Calculated results with some random noise added

cuprite cuprous oxide (space group No. 224), interstitial iron diffusion, +1 charge state, unpaired electrons: 3; approximate DFT (r2SCAN) (remark: The search reached its limit of time before it had tried every likely hop, so a lower path is likelier than usual; The lowest form's or the saddle's largest moves, in the smaller cell and then in HSE06, add up to over 0.8 Å, so HSE06's value is less sure); migration barrier (in all three dimensions): 0.42 eV
zinc-blende gallium phosphide (space group No. 216), interstitial indium diffusion, +1 charge state; approximate hybrid DFT (HSE06); migration barrier (in all three dimensions): 0.85 eV
hexagonal gallium nitride, (Li(Ga)–Si(Ga)) defect complex; approximate hybrid DFT (HSE06); transition level above valence band (0/-1): 0.06 eV
4H-silicon carbide, (Ga(Si)–S(C)) defect complex; approximate hybrid DFT (HSE06); transition level above valence band (+1/0): 2.97 eV
β-silicon nitride (space group No. 176), interstitial oxygen diffusion, -2 charge state; approximate DFT (r2SCAN); migration barrier (along [0 0 1]): 0.81 eV
monoclinic hafnium oxide (space group No. 14), (N(O)–Nb(Hf)) defect complex; approximate hybrid DFT (HSE06) (remark: the host may rearrange around N_O–Nb_Hf(+4)); transition level above valence band (+4/+3): 1.28 eV
diamond cubic silicon (space group No. 227), (Sn(Si)–F(i)) defect complex; approximate hybrid DFT (HSE06); binding energy (positive if they attract) (Sn_Si(0) + F_i(+1) → Sn_Si–F_i(+1)): 0.01 eV
cubic yttrium oxide (space group No. 206), (F(O)–Ge(Y)) defect complex; approximate hybrid DFT (HSE06); transition level above valence band (+2/0): 3.61 eV
beta-Ga2O3 (space group C2/m), Li on Ga's site next to interstitial H; approximate hybrid DFT (HSE06); transition level above valence band (+1/0): 0.97 eV
monoclinic zirconia (space group No. 14), (Al(Zr)–C(O)) defect complex; approximate hybrid DFT (HSE06) (remark: the host may rearrange around Al_Zr–C_O(+5); Al_Zr–C_O(+5) may not be converged; C_O(+6) may not be converged); binding energy (positive if they attract) (Al_Zr(-1) + C_O(+6) → Al_Zr–C_O(+5)): 2.7 eV
HfZrO4 (space group Pc), La on Hf's site next to Ta on Hf's site, an ordered alloy; approximate hybrid DFT (HSE06) (remark: the host may rearrange around La_Hf–Ta_Hf(+2); the host may rearrange around La_Hf(+1)); binding energy (positive if they attract) (La_Hf(+1) + Ta_Hf(+1) → La_Hf–Ta_Hf(+2)): 0.45 eV
zinc-blende SiGe (space group No. 216), (Vac(Si)–F(i)) defect complex, ordered arrangement of the alloy atoms; approximate hybrid DFT (HSE06) (remark: v_Si–F_i(-1) can rearrange into a lower defect; v_Si–F_i(-2) can rearrange into a lower defect); transition level below conduction band (-1/-2): 0.18 eV
bixbyite indium oxide, (Al(In)–Hf(In)) defect complex; approximate hybrid DFT (HSE06); binding energy (positive if they attract) (between neutral defects): 0.14 eV
Si2N2O (space group Cmc21), N vacancy; approximate hybrid DFT (HSE06) (remark: v_N can rearrange into a lower defect); transition level above valence band (-1/-2): 6.3 eV
CuAu-I ordered GaInAs2 (space group No. 115), (Vac(As)–Vac(In)) defect complex, ordered arrangement of the alloy atoms; approximate hybrid DFT (HSE06) (remark: v_In can rearrange into a lower defect); binding energy (positive if they attract) (v_As(+1) + v_In(0) → v_As–v_In(+1)): 2.05 eV
zircon-type ZrSiO4, (Al(Si)–F(O)) defect complex; approximate hybrid DFT (HSE06); transition level above valence band (0/-1): 6 eV
BeO (space group P63mc), S migration by the interstitial mechanism, wurtzite, charge +2; approximate DFT (r2SCAN); migration barrier (along [1 1 0]): 0.7 eV
alpha-quartz SiO2 (space group P3221), Al on Si's site next to Ga on Si's site; approximate hybrid DFT (HSE06) (remark: the host may rearrange around Al_Si–Ga_Si(+1)); binding energy (positive if they attract) (Al_Si(+1) + Ga_Si(0) → Al_Si–Ga_Si(+1)): 0.87 eV
wurtzite ZnO (space group P63mc), In on Zn's site next to Sn on Zn's site; approximate hybrid DFT (HSE06); binding energy (positive if they attract) (Fermi level at mid-gap): -0.97 eV
zinc-blende indium phosphide (space group No. 216), O(P); approximate hybrid DFT (HSE06); transition level above valence band (+1/0): 1.02 eV
wurtzite aluminum nitride (space group No. 186), (Y(Al)–N(i)) defect complex; approximate hybrid DFT (HSE06); binding energy (positive if they attract) (Y_Al(0) + N_i(-1) → Y_Al–N_i(-1)): 0.32 eV
rutile tin dioxide (space group No. 136), interstitial argon diffusion, neutral; approximate DFT (r2SCAN); migration barrier (along [0 0 1]): 0.51 eV
InGaZnO4 (space group P2/m), Sn on In's site next to a vacancy of Zn, an ordered alloy; approximate hybrid DFT (HSE06) (remark: Sn_In–v_Zn can rearrange into a lower defect); binding energy (positive if they attract) (Fermi level at mid-gap): 0.5 eV
diamond-cubic Ge (space group Fd-3m), In on Ge's site next to Sb on Ge's site; approximate hybrid DFT (HSE06); binding energy (positive if they attract) (between neutral defects): 1.21 eV